Compound & Symmetry & System & Functional & Remark & Result \\
\hline
Cs₃NdCl₆ & Pbcm & - & ML-r2SCAN+rVV10 & - & shear elastic modulus 7.5 GPa \\
V$_2$ZrW & P4/mmm & - & ML-r2SCAN+rVV10 & - & E$_{form}$ 0.06 eV atom⁻¹ \\
Cu$_2$HgGeTeS$_3$ & Cm & (010) surface plane, from the bulk band edges & ML-r²SCAN & - & ionization potential (IP) 5.41 eV \\
β-Al$_{1.5}$Ga$_{0.5}$O$_3$/β-Al$_{0.75}$Ga$_{1.25}$O$_3$ interface, (001) orientation, at the in-plane lattice constant of β-Ga$_2$O$_3$ & - & - & an ML model of a dielectric-dependent hybrid + spin-orbit coupling & this method failed a lab check & valence band offset ΔE$_v$ (positive if lower in β-Al$_{0.75}$Ga$_{1.25}$O$_3$) -0.22 eV \\
Pm-3m YMg(110) on Fm-3m YN(100), fit 2 & - & - & ML-r2SCAN+rVV10 & this method failed a lab check & work of separation (WoS) 1.44 J/m^2 \\
amorphous La48Al32Ba20 oxynitride with 47% N & - & - & ML-r2SCAN+rVV10 & a learned potential made the glass & formation energy per atom -2.37 eV atom⁻¹ \\
a-Ge$_{37}$As$_{13}$Se$_{25}$S$_{25}$ (at.%) & - & - & ML-r²SCAN & a learned potential made the glass & static dielectric constant ε$_0$ 13.0 \\
K$_2$MgCdAs$_2$ & P$\bar{4}$m2 & - & ML-r2SCAN+rVV10 & - & predicted E$_g$ 1.01 eV \\